Machine-learning estimates, not calculations

Compound, Method, Remark, Work of separation [J/m²]
cubic YPt3(100)/tetragonal AgLaOS(001), surrogate r²SCAN+rVV10, this method failed a lab check: work of separation, 2.28
orthorhombic Ir2Si(001)/monoclinic CaGa4O7(110), surrogate r²SCAN+rVV10, this method failed a lab check: work of separation, 1.98